Output of a DFT surrogate for possibly hypothetical materials

Within ML-DFT-r2SCAN, BiCu3Mg2O6 (R-3c, rhombohedral) is found to have a bulk elastic modulus of 128 GPa.
Within ML-PBEsol+SOC, Re2B3 (P-6m2, hexagonal) is found to have an electron-phonon resistivity at 300 K of 11.2 micro-ohm cm.
Interstitial carbon (C_{i}) diffusion in Ti2InC MAX phase (path: the easiest) was studied in ML-r2SCAN on a learned potential's paths, where its diffusion energy barrier equals 1.26 eV.
A (0 1 0)-oriented surface of Ca3AlAs3 (Cmce, orthorhombic) (from the bulk band edges) was studied in ML-DFT-HSE06, where its ionization energy equals 3.71 eV.
a-Si–Sb–Te (42 at.% Si, 31 at.% Sb and 27 at.% Te) was studied in an ML model of a learned potential, where its density equals 4.79 g cm⁻³.
Within ML-DFT-r2SCAN, Li in Au at 650 K is found to have a ΔG_seg at grain boundaries of -0.08 eV.
Within ML-DFT-r2SCAN, Ag10W2AuF21 (P21/c) is found to have a ΔEf of -1.72 eV atom⁻¹.
KNa2InF6 (Pmn21, orthorhombic) was studied in ML-r2SCAN and HSE06, where its high-frequency dielectric constant equals 1.92.
Within ML-r2SCAN+rVV10 with HSE06 band edges, Ir(111) on Sn-terminated SrSnO3(010) is found to have an n-SBH of 1.38 eV.
the Sc3Si5/AlGaN2(10-10) interface was studied in ML-DFT-r2SCAN, where its interfacial energy per unit area (γ_int) equals 0.17 J/m2.
Within ML-DFT-r2SCAN, K2CuF6 (Pnnm, orthorhombic) is found to have a ΔEf of -2.22 eV atom⁻¹.
Within ML-r2SCAN+rVV10, a (2 0 -1)-oriented surface of KIn2Sb2 (C2/m, monoclinic) is found to have a work function Φ of 3.24 eV.
Within ML-r2SCAN+rVV10 with HSE06 band edges, a film of cubic NaBr(100) on cubic BAs(111)B is found to have an Ev(NaBr) - Ev(BAs) of -1.99 eV.
A (0 1 2)-oriented surface of AgAl2 (Fddd, orthorhombic) was studied in ML-DFT-r2SCAN, where its specific surface energy equals 0.91 J/m2.
Within ML-DFT-r2SCAN, a (10-13)-oriented surface of AgYO2 (P63/mmc, hexagonal) is found to have an ionization energy of 4.57 eV.
a-HfLaOx (Hf:La = 51:49) was studied in ML-r2SCAN+rVV10 (remark: a learned potential made the glass), where its Young's modulus of elasticity equals 105 GPa.
Within ML-DFT-r2SCAN, Ag2HgSiSe3S (Cm) is found to have an average LTC at 300 K excluding isotope scattering, from r2SCAN Boltzmann transport calculations of 0.33 W m⁻¹ K⁻¹.
Within ML-DFT-r2SCAN, Mo–Si–B amorphous alloy (77 at.% Mo, 6 at.% Si and 17 at.% B) (remark: a learned potential made the glass) is found to have a ΔE_form of 0.08 eV atom⁻¹.
Ca0.5Pb0.5Zr0.75Sn0.25O3/Ba0.5Sr0.5HfO3 on SrZr0.5Hf0.5O3(001) was studied in an ML model of a dielectric-dependent hybrid+SOC (remark: this method failed a lab check), where its Ev(Ca0.5Pb0.5Zr0.75Sn0.25O3) - Ev(Ba0.5Sr0.5HfO3) equals 1.32 eV.
Within ML-DFT-HSE06, TlTaMo2O8 (Pnma) is found to have an estimated VBM–CBM gap of 2.76 eV.
A (1 0 0)-oriented surface of K2TeO2 (I41md, tetragonal) (from the bulk band edges) was studied in ML-DFT-HSE06, where its ionization energy equals 4.41 eV.
Within ML-DFT-r2SCAN, Na2SrO2 (P-31m, trigonal) is found to have a r2SCAN electronic dielectric constant of 3.07.
The In–N antisite pair in Ti2InN (P4/mmm, tetragonal) (charge: 0) was studied in ML-DFT-r2SCAN, where its ΔE for site exchange of a nearby atom pair equals 5.49 eV.
Li_{La} in LaMnN3 (C2/m, monoclinic) was studied in ML-r2SCAN with HSE06 band edges (remark: further charges may be stable), where its charge-state transition level (+/0) referenced to the VBM equals 0.36 eV.
Within ML-DFT-r2SCAN, a (0 1 0)-oriented surface of Nd3Si6N11 (P-1, triclinic) is found to have a specific surface energy of 1.86 J/m2.
amorphous SiO2/HfO2 with a mixed-oxide dipole layer (75% Ge, 25% Ga) was studied in ML-DFT-r2SCAN (remark: a learned potential made the glass; this method failed a lab check; the HfO2 is largely crystalline), where its shift in threshold voltage equals -0.006 V.
SrLa2F8 (Cm) was studied in ML-DFT-r2SCAN, where its hole effective mass mp* equals 6.3 m_0.
Within ML-HSE06+SOC, a GaSb/Hg0.125Cd0.875Te heterostructure on a (001) CdTe substrate (remark: this method failed a lab check) is found to have an Ec(Hg0.125Cd0.875Te) - Ec(GaSb) of 0.25 eV.
BaTeP2O7 (Pnma, orthorhombic) was studied in ML-DFT-r2SCAN, where its ΔEf equals -2.35 eV atom⁻¹.
Within ML-DFT-r2SCAN, Ca2Cd(BO3)2 (C2/m, monoclinic) is found to have an electron effective mass of 0.53 m_0.
Within ML-r2SCAN+U, Sr4Y2Cu5FeO14 (Pm) is found to have a modulus of rigidity (G) of 62 GPa.
Within ML-DFT-r2SCAN, a-Si:H (6 at.% H, density 2.249 g/cm³) (remark: a learned potential made the glass) is found to have a dielectric constant κ (static) of 15.8.